Rough figures, taken from calculations and perturbed at random

Calculations on the N_O-Zn_Ga complex in beta-Ga2O3 (space group C2/m) with approximate HSE06 yield a transition level above valence band (0/-1) of 2.48 eV.
Calculations on a complex of a vacancy on the indium site and interstitial hydrogen in bixbyite In2O3 with approximate HSE06 (remark: the host may rearrange around v_In–H_i(+1)) yield a transition level above valence band (+1/-2) of 1.91 eV.
Calculations on B at a Si site next to substitutional Ga on the Si sublattice in 4H-SiC with approximate HSE06 yield a transition level above valence band (0/-1) of 0.71 eV.
With approximate HSE06, we obtain for substitutional Sn on the In sublattice beside S in place of one P atom in zinc-blende InP a complex binding energy with E_F at the conduction band's bottom of -0.29 eV.
Calculations on a complex of a Sc_Hf substitution and Ta in place of one Hf atom in Hf0.5Zr0.5O2 in hafnia's polar orthorhombic form, with Hf and Zr in alternate (001) planes with approximate HSE06 (remark: some electrons of Sc_Hf–Ta_Hf(-4) may be the host's own) yield a charge transition level (-1/-4) below the conduction band minimum of 0.47 eV.
Calculations on interstitial H next to interstitial H in sapphire (Al2O3) with approximate HSE06 (remark: a lower state of H_i–H_i(+3) may be missing) yield a thermodynamic +3/+2 level above the valence band of 0.28 eV.
With approximate HSE06, we obtain for a single H interstitial and the Al-on-Hf substitution side by side in polar orthorhombic HfO2 (remark: the host may rearrange around Al_Hf(+1)) a binding energy for E_F pinned at the host's own trapped hole's level of 0.5 eV.
Calculations on a nearest-neighbor pair of a hydrogen atom at an interstitial site and a La_Hf substitution in hafnon, HfSiO4 with approximate HSE06 yield a neutral binding energy of 5.91 eV.
With approximate HSE06, we obtain for the Ca_Zr-Sc_Zr complex in baddeleyite (ZrO2) (remark: the host may rearrange around Ca_Zr–Sc_Zr(-1); the host may rearrange around Ca_Zr(0)) a binding energy associated with Ca_Zr(0) + Sc_Zr(-1) → Ca_Zr–Sc_Zr(-1) of 0.6 eV.
With approximate HSE06, we obtain for a complex of B at a Si site and C in place of one Si atom in beta-Si3N4 (space group P63/m) a reaction energy gain for B_Si(-1) + C_Si(0) → B_Si–C_Si(-1) of -0.09 eV.
With approximate HSE06, we obtain for the In_Sn-V_O pair in rutile SnO2 (space group P42/mnm) (remark: at or just beyond a band edge in HSE06) an energy of the +1/-1 transition below the conduction band bottom of -0.11 eV.
Calculations on a nearest-neighbor pair of a H_i interstitial and substitutional Zn on the Si sublattice in diamond cubic Si (space group Fd-3m) with approximate HSE06 yield a 0/-1 level relative to the VBM of -0.27 eV.
Calculations on Ga occupying one Ge site immediately neighbouring Al occupying one Ge site in tetragonal GeO2 with approximate HSE06 yield a location of ε(-1/-2) above the valence band edge of 0.91 eV.
With approximate HSE06, we obtain for Be occupying one C site as a nearest neighbour of Al on the C sublattice in cubic diamond (C) a binding energy (positive if they attract) (Al_C(-1) + Be_C(0) → Al_C–Be_C(-1)) of 4.51 eV.
With approximate HSE06, we obtain for Fe replacing a Ga atom next to Zn at a Ga site in wurtzite GaN an energy released by the reaction Fe_Ga(0) + Zn_Ga(0) → Fe_Ga–Zn_Ga(0) of 0.55 eV.
Calculations on a F_O substitution paired with gallium replacing a tin atom in litharge-type SnO with approximate HSE06 yield a neutral complex dissociation energy of 0.86 eV.